Surrogate-model predictions

Task: estimate the ML-predicted HSE06 result for the Zn-on-Mg substitution immediately neighbouring the C_Mg substitutional defect in periclase (MgO) (remark: shallow levels aren't counted).
Answer: 0/-1 ionization level above the VBM 5.27 eV

Task: estimate the ML-predicted HSE06 result for P on Hf's site next to interstitial F in polar orthorhombic HfO2 (remark: shallow levels aren't counted).
Answer: ε(+2/+1) measured down from the conduction band edge 5.48 eV

Q: What does ML-predicted HSE06 give for As substituting for O as a nearest neighbour of the La-on-Zr substitution in HfZrO4 (Pc) (an ordered alloy)?
A: The pair binding energy for a Fermi level at mid-gap is 0.01 eV.

Q: What does ML-HSE06 give for a Zn atom occupying an Al site beside Na substituting for Al in α-Al2O3 (remark: shallow levels aren't counted)?
A: The ε(-1/-2) measured down from the conduction band edge is 6.43 eV.

Q: What does surrogate HSE06 give for the nearest-neighbour configuration of H at an interstitial site and the Na_i defect in 2H-MoS2 (P63/mmc)?
A: The binding energy (positive if they attract) (H_i(+1) + Na_i(+1) → H_i–Na_i(+2)) is -0.32 eV.

Q: What does ML-estimated HSE06 give for an interstitial Na atom with interstitial Na as its nearest neighbour in wurtzite AlN (remark: shallow levels aren't counted)?
A: The transition level below conduction band (+2/0) is 0.9 eV.

Task: estimate the ML-estimated HSE06 result for the Ca_Y-C_i complex in cubic Y2O3 (Ia-3) (remark: shallow levels aren't counted).
Answer: transition level above valence band (-2/-3) 4.27 eV

Task: estimate the ML-estimated HSE06 result for a Na_i interstitial paired with a Na atom at an interstitial site in α-quartz SiO2.
Answer: binding energy evaluated at the valence band's top -1.08 eV

Task: estimate the estimated HSE06 result for the Lu-on-Zn substitution and the Ta-on-Ga substitution side by side in InGaZnO4 (P2/m) (an ordered alloy).
Answer: binding energy evaluated at the valence band's top -0.44 eV

Q: What does estimated HSE06 give for a complex of a B_Ca substitution and sulfur at a fluorine site in fluorite CaF2?
A: The binding energy with pair and constituents neutral is 5.72 eV.

Q: What does estimated HSE06 give for interstitially diffusing Se with charge +6 in ZrO2 (P21/c) (monoclinic)?
A: The rate-limiting migration barrier is 2.72 eV.

Q: What does surrogate r2SCAN give for Ca substituting W and migrating via a W vacancy in W (Im-3m) (bcc)?
A: The activation energy for migration is 2.07 eV.